Estimated by a model fitted to DFT

Calculations on the first-neighbour pair formed by Sr at a site normally held by Hf and Si substituting for O in monoclinic HfO2 with ML-HSE06 yield a pair binding energy (Si_O(+6) + Sr_Hf(-2) → Si_O–Sr_Hf(+4)) of 3.59 eV.
Calculations on B on C's site next to Ca on C's site in 4H-SiC with ML-estimated HSE06 yield a complex binding energy, B_C(-1) + Ca_C(+2) → B_C–Ca_C(+1) of 1.52 eV.
Calculations on Fe occupying one Al site and the V_Al defect side by side in corundum (Al2O3) with estimated HSE06 yield a binding energy (positive if they attract) (Fe_Al(0) + v_Al(0) → Fe_Al–v_Al(0)) of 1.02 eV.
With ML-HSE06, we obtain for substitutional niobium on the gallium sublattice paired with an extra, interstitial beryllium atom in wurtzite GaN a binding energy (positive if they attract) (Fermi level at mid-gap) of -1.05 eV.
With ML-estimated HSE06, we obtain for Sb on B's site next to a vacancy of B in h-BN a binding energy, neutral complex from neutral partners of 4.93 eV.
Calculations on the Lu_Zr-Y_Hf complex in HfZrO4 (space group Pc) (an ordered alloy) with ML-HSE06 yield an energy lowering upon pairing, Lu_Zr(0) + Y_Hf(0) → Lu_Zr–Y_Hf(0) of 0.71 eV.
With ML-estimated HSE06, we obtain for the H_i-Na_i pair in quartz (SiO2) (space group P3221) a binding energy (attraction positive) for H_i(-1) + Na_i(+1) → H_i–Na_i(0) of 1.76 eV.
Calculations on substitutional Ca on the Ga site directly beside an interstitial C atom in β-Ga2O3 with ML-estimated HSE06 yield a binding energy when E_F lies at the host's own trapped hole's level of 0.44 eV.
With estimated HSE06, we obtain for Al on Si's site next to interstitial vanadium (V, which isn't a vacancy) in diamond cubic Si (space group Fd-3m) a binding energy for Fermi energy at mid-gap (positive means attraction) of 1.03 eV.